Machine-learning estimates, not calculations

estimated r2SCAN+rVV10 gives hexagonal Cd(0001)/cubic ZrMo$_2$(110) a work of separation of 2.77 J/m².
estimated r2SCAN+rVV10 gives Hf(0001) on Al2O3(0001) (corundum structure) (remark: this method failed a lab check: a work of adhesion's change between two substrates) a work of separation of 1.85 J/m².
estimated r2SCAN+rVV10 predicts that cubic LaPb$_3$(100)/hexagonal Ti(10$\bar{1}$0) has a work of separation of 2.53 J/m².
estimated r2SCAN+rVV10 predicts that I-4 ZnIn2Se4(100) on P-42m AgIn5Se8(001) has a work of separation of 0.34 J/m².